Estimated by a model fitted to DFT

Formula  Method  Remark  W_sep [J m-2]
cubic yttrium phosphide (100) grown on cubic manganese(II) oxide (100)  estimated r2SCAN+rVV10  this method failed a lab check: work of separation  1
R-3m B13C2(01-15) on P-3m1 Ta2C(0001)  estimated r2SCAN+rVV10  -  4.69
Fm-3m Ag(111) on F-43m CdS(110)  estimated r2SCAN+rVV10  this method failed a lab check: work of separation  0.9
cerium(001)/FeB-type titanium monosilicide (110) stack  estimated r2SCAN+rVV10  this method has passed no lab check, and failed one on pairs that react  2.46